Surrogate-model predictions

We ran ML-HSE06 on the Li–Mn complex (Li_i–Mn_i) in m-hafnium oxide and found that its association energy for Li_i (q = -1) + Mn_i (q = -1) ⇌ (Li_i-Mn_i) (q = -2) (positive if bound) is 0.34 eV.